amorphous As-Sb-S-Se (30 at.% Sb, 17 at.% S and 15 at.% Se, balance As) | an ML model of a learned potential | mass density 4.79 g/cm3
Fm-3m Mg2Si(110) on P63/mmc WSe2(0001), fit 2 | ML-r²SCAN+rVV10 (remark: this method failed a lab check) | interfacial work of separation 0.34 J/m²